Estimates for ideal, clean interfaces

R-3m MoB2(10-14) on P-3m1 TiSe2(0001) by surrogate r2SCAN+rVV10 → ideal work of separation (W<sub>sep</sub>) 0.85 J/m^2
P41212 Ti5Si4(101) on P213 RuSi(110) by surrogate r2SCAN+rVV10 (remark: this method failed a lab check: work of separation) → ideal work of separation (W<sub>sep</sub>) 4.01 J/m^2